Q: What does ML-r²SCAN give for CrBa on amorphous ZrO2 (remark: a learned potential made the glass; this method failed a lab check)?
A: The EWF is 3.6 eV.

Q: What does ML-r²SCAN give for the a-Al2O3/largely disordered NiSr interface, with 7 O/nm² at the interface (remark: a learned potential made the glass; this method failed a lab check)?
A: The EWF is 3.2 eV.

Task: estimate the ML-r²SCAN result for the a-Al2O3/crystalline W3HfN4 interface, with 4.5 O/nm² at the interface (remark: a learned potential made the glass; this method failed a lab check).
Answer: EWF 4.9 eV

Q: What does ML-r²SCAN give for the a-HfO2/crystalline Zr3TiN4 interface (remark: a learned potential made the glass; this method failed a lab check)?
A: The EWF is 3.5 eV.

Task: estimate the ML-r²SCAN result for the a-HfO2/Ir3Pb interface, with 2 O/nm² at the interface (remark: a learned potential made the glass; this method failed a lab check).
Answer: EWF 4.9 eV

Task: estimate the ML-r²SCAN result for largely disordered NbMo on amorphous Al2O3 with 4.5 O/nm² between them (remark: a learned potential made the glass; this method failed a lab check).
Answer: EWF 4.3 eV

Q: What does ML-r²SCAN give for the a-Al2O3/Ti3Ni interface (remark: a learned potential made the glass; this method failed a lab check)?
A: The EWF is 3.7 eV.

Q: What does ML-r²SCAN give for the a-SiO2/crystalline Hf3ZrC4 interface (remark: a learned potential made the glass; this method failed a lab check)?
A: The EWF is 4.4 eV.

Q: What does ML-r²SCAN give for the a-HfSiO4/Sr3Si interface (remark: a learned potential made the glass; this method failed a lab check)?
A: The EWF is 3.6 eV.

Q: What does ML-r²SCAN give for crystalline Mo3Ta on amorphous ZrO2 with 7 O/nm² between them (remark: a learned potential made the glass; this method failed a lab check)?
A: The EWF is 4.2 eV.

Q: What does ML-r²SCAN give for the a-HfO2/largely disordered NiPb interface, with 2 O/nm² at the interface (remark: a learned potential made the glass; this method failed a lab check)?
A: The EWF is 4.5 eV.

Q: What does ML-r²SCAN give for the a-ZrO2/crystalline NbLaC2 interface, with 7 O/nm² at the interface (remark: a learned potential made the glass; this method failed a lab check)?
A: The EWF is 3.7 eV.

Q: What does ML-r²SCAN give for the a-Al2O3/Bi3Co interface (remark: a learned potential made the glass; this method failed a lab check)?
A: The EWF is 4.3 eV.

Q: What does ML-r²SCAN give for the a-SiO2/Al3W interface (remark: a learned potential made the glass; this method failed a lab check)?
A: The EWF is 4.0 eV.

Task: estimate the ML-r²SCAN result for the a-SiO2/Al3La interface (remark: a learned potential made the glass; this method failed a lab check).
Answer: EWF 3.3 eV

Q: What does ML-r²SCAN give for the a-HfO2/crystalline TaZrN2 interface (remark: a learned potential made the glass; this method failed a lab check)?
A: The EWF is 4.3 eV.